Learned estimates of DFT results for materials that may not exist (not first-principles results)

ML-r2SCAN+rVV10 gives monolayer BiOI on Ti(10-10) a work per unit area to rigidly separate the interface of 1.42 J m-2.

ML-r2SCAN+rVV10 predicts that LiCaPtSb (F-43m) has a shear modulus G of 35.5 GPa.

ML-r²SCAN gives a single In ↔ Pd site swap in BaPdIn4 (Cmcm) (charge: 0) a formation energy of a close antisite pair of 0.92 eV.

ML-r²SCAN predicts that Ca8Nb9Co7Au11 (P2_1/c) has an unscreened plasma frequency of 1.70 eV.

ML-r2SCAN+rVV10 with HSE06 band edges predicts that the Hf3Ge(110)/CuInTe2(001) interface (remark: this method failed a lab check) has an n-type Schottky barrier height of 0.51 eV.

an ML model of a dielectric-dependent hybrid + SOC gives AgNbO3/LaLu0.25Sc0.75O3, (001) orientation, at the in-plane lattice constant of SrTiO3 (remark: this method failed a lab check) a valence band discontinuity ΔEv (positive if higher in AgNbO3) of 0.49 eV.

ML-HSE06 + SOC predicts that InAs0.875Sb0.125/In0.375Al0.625As0.75Sb0.25 on InAs0.8125Sb0.1875(001) (remark: this method failed a lab check) has a valence band discontinuity ΔEv (positive if higher in InAs0.875Sb0.125) of 0.02 eV.

ML-r2SCAN+rVV10 gives melt-quenched amorphous BSnOx (B:Sn = 76:24) (remark: a learned potential made the glass) a Young's modulus (Y) of 48.9 GPa.

ML-r2SCAN+rVV10 predicts that melt-quenched amorphous Hf0.53W0.47Ox (remark: a learned potential made the glass) has a material density of 7.07 g/cm3.

ML-r2SCAN+D3 predicts that melt-quenched amorphous Ge–Sb–Se (37 at.% Ge, 11 at.% Sb and 52 at.% Se) (remark: a learned potential made the glass) has an estimated Eg excluding tail states of 1.43 eV.

ML-r²SCAN gives PrNd2BiO6 (Pnnm) a bulk modulus K of 106 GPa.

ML-r²SCAN predicts that the (110) face of Sn27Zn6Ga2S35 (P1) has a surface formation energy of 0.23 J m-2.

ML-r2SCAN+rVV10 predicts that C(001) (diamond type) covered by In(101) (remark: this method failed a lab check) has an interfacial cleavage energy of 2.12 J m-2.

ML-r2SCAN with HSE06 band edges gives La on O's site in BiB7O12 (P1) (remark: further charges may be stable) an acceptor level (0/-) above Ev of 4.51 eV.

ML-r2SCAN+rVV10 predicts that the InGaAs2(100) [zincblende (110)]/Cu2ZnGeSe4(103) interface (remark: this method failed a lab check) has a work of separation (WoS) of 1.02 J m-2.

ML-r2SCAN+rVV10 with HSE06 band edges predicts that a Be-on-Al antisite defect (Be_Al) in YBeAlSe4 (Imma) (remark: further charges may be stable) has an acceptor level (0/-) above Ev of 0.22 eV.